# Properties predicted by machine learning for materials that may not exist (not simulated directly)

Lu6Cu2Ni4O15 (lutetium copper nickel oxide) [Pbam, #55] | ML-r2SCAN shifted to the HSE06 gap | Abbe number (νd) 13.8
RbCO2F [Pnma, #62] | ML-r2SCAN shifted to the HSE06 gap | Abbe number (νd) 76
CsNd(SO4)2 [P2_1/c, #14] | ML-r2SCAN shifted to the HSE06 gap | Abbe number (νd) 71
KMnInF6 [P42nm] | ML-r2SCAN+U shifted to the HSE06 gap | Abbe number (νd) 65
K2Na2ZnCoF8 [Cm, #8] | ML-r2SCAN+U shifted to the HSE06 gap | Abbe number (νd) 79
C14H12B2O4 [P2_1/c, #14] | ML-r2SCAN+rVV10 shifted to the HSE06 gap | Abbe number (νd) 12.8
C18H26CuN4O4Se2 [P-1, #2] | ML-r2SCAN+rVV10 shifted to the HSE06 gap | Abbe number (νd) 30.4
C15H14ClNO4 [R3, #146] | ML-r2SCAN+rVV10 shifted to the HSE06 gap | Abbe number (νd) 24.6